Estimates, from a fitted model

Columns: ML-estimated energy gap [eV]; ML-estimated modulus of rigidity [gigapascals]; ML-estimated bulk modulus K [GPa]; ML-estimated melting point [kelvins]
Li0.11Ni0.89O: 3.78 86 177 1930
Si₀.₆₇Sn₀.₃₃: 0.82 45.8 75 1095
Sr₂La₂Te₃O₂: 2.37 24.2 47.8 1739
TbMg₂O₅: 4.53 79 143 1947
Bi2Te2.88Se0.12: 0.19 18.6 35.3 852
CrFe(BiSe₃)₂: 0.47 19.5 42.6 1059
orthorhombic BaPCoO₄ (Cmcm): 3.69 37.3 70 1572
NiSbS3: 1.01 25.9 40.5 967
K₀.₈₅Li₀.₁₅ZnN: 1.53 40.5 65 1130
Mg(SbS₂)₂: 1.68 14.9 28.4 914
Cs₃Nb₉Sn₄O₃₂: 3.57 46.2 82 1633
RhOCl: 1.63 27.3 41.0 1100
Li2La2FePO8: 2.65 55 115 1531
SrNd₂AlAgSe₆: 2.04 26.8 52 1445
Ca₀.₅₃Zn₀.₄₇O: 4.39 61 116 1908
Rb₂LiInF₆: 7.96 24.5 41.4 1191